Estimates for ideal, clean interfaces

Crystal	Functional	Remark	Work of separation [J/m²]
I41/amd Mo2N(100) on Fm-3m Au(110)	surrogate r²SCAN+rVV10	-	2.8
Ti₅Se₄ (110) deposited on Na (110)	surrogate r²SCAN+rVV10	-	0.7
V(110) on TiSi(001) (FeB structure)	surrogate r²SCAN+rVV10	this method has passed no lab check, and failed one on pairs that react	4.2
Pd₃S (110) deposited on In (001)	surrogate r²SCAN+rVV10	-	2.7
V₃B₄ (001) deposited on HfS₂ (0001)	surrogate r²SCAN+rVV10	this method failed a lab check: work of separation	1.8
Sb (0001) deposited on BaNb₂O₆ (010)	surrogate r²SCAN+rVV10	this method failed a lab check: work of separation	0.3
Pa-3 PdAs2(110) on Fd-3m LaMg2(110)	surrogate r²SCAN+rVV10	-	3
Fd-3m SrPd2(100) on R-3m Sr2NBr(0001)	surrogate r²SCAN+rVV10	this method failed a lab check: work of separation	0.7